RbMgAlP2 (P3m1), temperature: 300 | ML-DFT-r2SCAN | average LTC at 300 K excluding isotope scattering, from r2SCAN Boltzmann transport calculations: 5.2 W m⁻¹ K⁻¹
amorphous As36Ge4Se60 | ML-r2SCAN+D3 (remark: a learned potential made the glass) | formation energy: -0.04 eV/atom
TiSn3O8 (Immm), Cl_O defect | ML-DFT-HSE06 (remark: further charges may be stable) | charge-state transition level (0/+) referenced to the VBM: 3.14 eV
Ba2NiY6As (R-3m) | ML-DFT-r2SCAN | heat of formation: -0.34 eV/atom
a-Bi–As–Te (32 at.% Bi, 12 at.% As and 56 at.% Te) | ML-r2SCAN+rVV10 (remark: a learned potential made the glass) | formation energy: -0.06 eV/atom
CaZn(MoO4)2 (R-3) | ML-DFT-r2SCAN | static ε_r: 10.9
Bi–Sn–Sb metallic glass (37 at.% Bi, 27 at.% Sn and 36 at.% Sb) | ML-r2SCAN+rVV10 (remark: a learned potential made the glass) | density (d): 7.11 g/cm³
HfZrMoTe2 (I4mm), (110) facet | ML-DFT-r2SCAN | surface energy γ: 0.65 J/m2
Ca2SiO4(010)/Gd3GaO6(110) heterostructure | ML-r2SCAN+rVV10 with HSE06 band edges (remark: 4f levels left out) | VBO (Ca2SiO4 relative to Gd3GaO6): -0.24 eV
Cu4Si3Ni9C2Se6 (Pm-3m), Ni diffusing interstitially, path: the easiest | ML-r2SCAN on a learned potential's paths | migration barrier: 0.82 eV
W–Ni–P metallic glass (46 at.% W, 28 at.% Ni and 26 at.% P) | ML-DFT-r2SCAN (remark: a learned potential made the glass) | formation energy: -0.07 eV/atom
La2MgO2Se2 (P-4m2), S_Se defect | an ML model of the study of a defect (r2SCAN, against HSE06's band edges) (remark: further charges may be stable) | ΔE_f of the defect at midgap under optimal growth conditions for its formation: 0.13 eV